Every entry in this file is a machine-learned estimate of what the listed functional would return, not a calculated or measured result. Some random noise has been added.

If ML-HSE06 is used for Ni on the W sublattice and Mo at an interstitial site on neighbouring sites in bulk 2H-WSe2 (remark: all defects neutral), the resulting defect-defect binding energy is about 3.71 eV.
[ML-r2SCAN] The segregation energy (minimum dopant energy over interface sites minus its energy within the semiconductor) for the TiPdGe/Si(001) interface with an interstitial Cl atom (remark: an idealized interface) is -3.4 eV.
In the ML-r2SCAN description of an extra Zn atom between lattice sites at the interface of VGe2 on SiGe(110) (remark: an idealized interface), the minimum segregation energy (interface minus semiconductor interior, at the most favourable site) is -1.81 eV.
With the ML-r2SCAN functional, the segregation energy for Sn on the Si sublattice sitting between the NiSi film and the SiGe(001) surface (remark: an idealized interface) works out to -0.41 eV.
For the interfacial work of separation (both surfaces relaxed, impurity retained by the one that binds it more strongly) for the Al(111)/MgB-ended aluminium diboride-type MgB2(10-14) interface after the addition of Cl at 0.44 monolayer coverage (remark: not checked against measurements), the ML-r2SCAN value is 0.1 J/m².
Applied to one La atom in place of a host Ga atom adjacent to interstitial Ag in GaSb (remark: all defects neutral), ML-HSE06 gives the pairwise binding energy as 2.0 eV.
The short answer is that the ML-r2SCAN work of adhesion (energy per area to part the interface into relaxed surfaces, leaving the impurity where the energy is lower) for Ag(111) on Ta-ended TaB2(0001) (aluminium diboride structure) with F at an areal density of 10.4 nm^-2 between them (remark: not checked against measurements) is about 0.5 J/m2.
